CaAl2 on top of Si(100), with Ga segregated at the interface
functional: ML-r2SCAN with HSE06 band edges
remark: this method failed a lab check
n-type Schottky barrier: 0.38 eV

TaTe2 on top of ZnO(000-1)
functional: ML-r2SCAN with HSE06 band edges
remark: this method failed a lab check
n-type Schottky barrier: 1.12 eV

AuZn on top of AlGaN2(10-10)
functional: ML-r2SCAN with HSE06 band edges
remark: this method failed a lab check
n-type Schottky barrier: 2.06 eV

ReB2 on top of ZnS(001)
functional: ML-r2SCAN with HSE06 band edges
remark: this method failed a lab check
n-type Schottky barrier: 1.15 eV

HfC on top of GaN(0001)
functional: ML-r2SCAN with HSE06 band edges
remark: this method failed a lab check
n-type Schottky barrier: 1.28 eV

V on top of ZnO(000-1)
functional: ML-r2SCAN with HSE06 band edges
remark: this method failed a lab check
n-type Schottky barrier: -0.06 eV

V3Si on top of 4H-SiC(0001)
functional: ML-r2SCAN with HSE06 band edges
remark: this method failed a lab check
n-type Schottky barrier: 0.93 eV

ErS on top of AlN(000-1)
functional: ML-r2SCAN with HSE06 band edges
remark: this method failed a lab check; 4f levels left out
n-type Schottky barrier: 1.97 eV

HfGe on 3C-SiC(001)
functional: ML-r2SCAN with HSE06 band edges
remark: this method failed a lab check
n-type Schottky barrier: 0.35 eV

MgAg on AlGaN2(0001)
functional: ML-r2SCAN with HSE06 band edges
remark: this method failed a lab check
n-type Schottky barrier: 1.82 eV

HfSn on top of In2AsP(110)
functional: ML-r2SCAN with HSE06 band edges
remark: this method failed a lab check
n-type Schottky barrier: -0.19 eV

Nb3Ga on CdZnTe2(110)
functional: ML-r2SCAN with HSE06 band edges
remark: this method failed a lab check
n-type Schottky barrier: 0.52 eV